Please note that all values here are machine-learned estimates of the indicated method's results, not actual calculations or measurements. Some random noise has been added.

Surrogate HSE06 defect-pair binding energy (all species neutral, positive for attraction) for Ag at a site normally held by Ga paired with an extra O atom between lattice sites at nearest-neighbour distance in Ga2O3: 0.09 eV.
The short answer is that the surrogate r2SCAN work of separation after relaxation for a film of Au(001) on Pd2Si(0001) (Fe2P structure) with 8.3 O atoms per square nanometre at the interface (remark: not checked against measurements) is 0.5 J/m².
We consider interstitial F at the junction of Pt2Ge (Fe2P type) and Si(111) (remark: an idealized interface), for which the surrogate r2SCAN best-site segregation energy (interface minus semiconductor interior) is about -0.3 eV.
Modelling a single Y atom replacing Ti and Na at a site normally held by Ti in adjacent positions in the tetragonal SrTiO3 lattice (remark: all defects neutral) with surrogate HSE06, one finds that the pair binding energy is about -1.1 eV.
Method: surrogate HSE06; property: trap binding energy (last interstitial only, all species neutral, positive if trapped); structure: interstitial Ta added to a vacancy whose nearest neighbours include one Zn in germanium; value: about 3.23 eV.
